Surrogate-model predictions for known or invented materials (not calculations)

[ML-HSE06] beryllium cadmium sulfide (Be3CdS4) [Pmn2_1, #31], beryllium self-interstitial (Be_i) (remark: further charges may be stable): transition level above valence band (+1/0) = 3.03 eV
[ML-HSE06] rubidium yttrium hafnium oxide (RbYHf2O6) [P-42m, #111]: electronic permittivity = 3.53